Estimates for ideal, clean interfaces

- TiRu(100) deposited on tetragonal HfO2(100): ML-r²SCAN+rVV10 (remark: this method failed a lab check: work of separation) work of separation 2.2 J/m²
- Ti5Si4(001) deposited on Ta(100): ML-r²SCAN+rVV10 work of separation 4.3 J/m²
- Ce(001) on OsB2(110) (ruthenium diboride structure): ML-r²SCAN+rVV10 (remark: this method has passed no lab check, and failed one on pairs that react) work of separation 3.9 J/m²
- Gd2BiO2(101) deposited on Ta3Al2C(110): ML-r²SCAN+rVV10 work of separation 2.2 J/m²
- Au(111) deposited on Pt2Si3(0001): ML-r²SCAN+rVV10 work of separation 2.2 J/m²
- Xe(110) deposited on ZrSiO4(100): ML-r²SCAN+rVV10 work of separation 0.2 J/m²
- TbZn(110) deposited on ZnWO4(010): ML-r²SCAN+rVV10 (remark: this method failed a lab check: work of separation) work of separation 2 J/m²
- TaIrTe4(001) deposited on tetragonal HfO2(001): ML-r²SCAN+rVV10 (remark: this method failed a lab check: work of separation) work of separation 0.3 J/m²
- C2/c ZnSiO3(100) on P-3m1 Pr2O3(0001): ML-r²SCAN+rVV10 work of separation 1.4 J/m²
- Ru7B3(0001) deposited on hexagonal C(0001): ML-r²SCAN+rVV10 work of separation 1.1 J/m²
- BiOF(001) deposited on rhombohedral LaAlO3(01-12): ML-r²SCAN+rVV10 work of separation 0.9 J/m²
- TiAl3(112) deposited on Lu(10-10): ML-r²SCAN+rVV10 work of separation 2.8 J/m²